compound, space group, system, method, remark, result
MgAl2Te2S2, R-3m, "Te vacancy, in the growth that favours it most", ML-r2SCAN+rVV10 with HSE06 band edges, further charges may be stable, formation energy ΔEf with the Fermi level at the center of the bandgap 2.3 eV
Cr2PtPb7O22, P-1, -, ML-r2SCAN+rVV10, -, predicted band gap Eg 0.6 eV
Hf3Ni4Ge4, "I-43m, #217", -, ML-DFT (r2SCAN), -, bare plasma frequency ωpl 1.8 eV
SrScBi4, "Pbcn, #60", "neutral strontium vacancy (V_Sr), Sr-rich", ML-r2SCAN+rVV10, -, ΔEf 3.3 eV
Al0.75Ga0.25As0.3125P0.6875/In0.9375Al0.0625P on GaAs(001), -, -, ML-HSE06 + SOC, this method failed a lab check, CBO (second layer − the first layer) 0.0 eV
"LaScO3/La0.5Y0.5Sc0.75In0.25O3 heterojunction, coherently strained to (001)-oriented SrHf0.5Sn0.5O3", -, -, an ML model of a dielectric-dependent hybrid + SOC, this method failed a lab check, CBO (second layer − the first layer) 0.2 eV
"BaZrxGe1−xO3 (x = 0.25)/BaTixGe1−xO3 (x = 0.25) heterojunction, coherently strained to (001)-oriented Na0.5Ag0.5TaO3", -, -, an ML model of a dielectric-dependent hybrid + SOC, this method failed a lab check, CBO (second layer − the first layer) -0.4 eV
AlSbO3, "Pca2_1, #29", -, ML-DFT (r2SCAN), -, shear elastic modulus 40 GPa
KBi2InO5, Amm2, La on K's site, ML-r2SCAN with HSE06 band edges, further charges may be stable, (+/0) CTL above the VBM 2.9 eV
Fe5Pd4, "I4/mmm, #139", (301)-oriented surface, ML-DFT (r2SCAN), -, electron work function 4.7 eV
"crystalline VWC2/Al2O3, with 7 O/nm² at the interface", -, -, ML-DFT (r2SCAN), a learned potential made the glass; this method failed a lab check, gate electrode EWF 4.9 eV
two-layer SrBi2Se4 slab, -, -, ML-r2SCAN+rVV10, this method failed a lab check, work of separation 0.29 J/m2
glassy (HfO2)0.656(SiO2)0.318(La2O3)0.026, -, -, ML-r2SCAN+rVV10, a learned potential made the glass, Young's modulus of elasticity 112 GPa
CoAg5PoF11, "I4/mmm, #139", -, ML-DFT (r2SCAN), without LO-TO splitting, top zone-centre optical mode 462 cm⁻¹
lanthanum sulfide bromide, "Pmmn, #59", (010)-oriented surface, ML-r2SCAN+rVV10, -, ionization potential (IP) 7.0 eV
Ta6CZn, P-31c, (11-22) surface, ML-DFT (r2SCAN), -, surface energy σ 2.6 J/m2